# Estimates from a network trained on simulations for real and hypothetical materials

Compound & Symmetry & System & Method & Remark & Result \\
\hline
rhombohedral LiAu$_{4}$InSn$_{6}$ & No. 160 & - & ML-r²SCAN & - & ΔH$_{f}$ -0.17 eV/atom \\
stack with a mixed oxide of magnesium (50%) and indium (50%) between amorphous SiO$_{2}$ and amorphous HfO$_{2}$ at a coverage of 3.6×10¹⁴ cations/cm² & - & - & ML-r²SCAN & a learned potential made the glass; this method failed a lab check; the HfO2 is largely crystalline & ΔV$_{th}$ -0.264 V \\
tetragonal InCrTaO$_{6}$ & No. 102 & - & ML-r2SCAN+U & - & m$_{h}$* 2.67 mₑ \\
tetragonal Cu$_{2}$InAlSe$_{4}$ & No. 121 & $\mathrm{Cu_{In}}$ defect & ML-r2SCAN with HSE06 band edges & further charges may be stable & ε(0/-1) − E$_{v}$ 0.42 eV \\
Ir(111) on CaMoO4(001) (scheelite structure) & - & - & ML-r2SCAN+rVV10 with HSE06 band edges & - & electron Schottky barrier 1.01 eV \\
monoclinic CaAu$_{2}$(SeO$_{4}$)$_{4}$ & No. 12 & - & ML-HSE06 & - & estimated band gap 3.77 eV \\
rhombohedral GaSe & No. 160 & $\mathrm{C_{Se}}$ defect, at the chemical potential limit most favorable to the defect & ML-r2SCAN+rVV10 with HSE06 band edges & further charges may be stable & defect formation enthalpy with the Fermi energy at midgap 2.49 eV \\
37.6La$_{2}$O$_{3}$·22.4Al$_{2}$O$_{3}$·40TeO$_{2}$ glass & - & - & ML-r2SCAN+rVV10 & a learned potential made the glass & mass per unit volume 5.38 g/cm³ \\
rhombohedral Ca$_{2}$Rh$_{3}$Cu & No. 166 & - & ML-r²SCAN & - & compression modulus 122 GPa \\
cubic Pr$_{3}$Pt$_{3}$Bi$_{4}$ & No. 220 & neutral $\mathrm{V_{Pt}}$ defect, in the platinum-rich limit & ML-r2SCAN+rVV10 & - & defect formation enthalpy ΔH$_{f}$ 1.01 eV \\
44.3La$_{2}$O$_{3}$·32.1Al$_{2}$O$_{3}$·12.3Ta$_{2}$O$_{5}$·11.3SiO$_{2}$ glass & - & - & ML-r²SCAN & a learned potential made the glass & formation energy -3.41 eV/atom \\
triclinic MgN$_{4}$O$_{8}$F$_{4}$ & No. 1 & - & ML-r2SCAN+U & - & m$_{h}$* 14.1 mₑ \\
rhombohedral AgNbO$_{3}$ & No. 161 & - & ML-r²SCAN & - & electronic dielectric constant 6.17 \\
rhombohedral NaH$_{3}$Cl$_{4}$ & No. 167 & - & ML-HSE06 & - & estimated band gap 7.05 eV \\
Na2In2SnSe6 & P1 & - & ML-r²SCAN & - & electronic part of the relative permittivity at the r²SCAN level 5.36 \\
Cs$_{2}$PbCl$_{6}$(100)/ScTaO$_{4}$(010) heterointerface & - & - & ML-r2SCAN+rVV10 with HSE06 band edges & - & valence band offset (Cs$_{2}$PbCl$_{6}$ relative to ScTaO$_{4}$) 0.08 eV \\